Estimated by a model fitted to DFT

baddeleyite-type hafnium oxide, missing Hf atom adjacent to an In substitutional on Hf; ML-estimated HSE06 (remark: shallow levels aren't counted); transition level above valence band (-3/-5) 2.44 eV
diamond cubic Si (Fd-3m), vacancy of Si next to interstitial Cu; surrogate HSE06 (remark: shallow levels aren't counted); transition level above valence band (+1/0) 0.23 eV
MgO (Fm-3m), interstitial F next to interstitial Na; estimated HSE06 (remark: shallow levels aren't counted); transition level above valence band (+2/+1) 0.26 eV
alpha-quartz silica (P3_221), S substitutional on O adjacent to a Re substitutional on Si; estimated HSE06 (remark: shallow levels aren't counted); transition level above valence band (+3/+2) 0.62 eV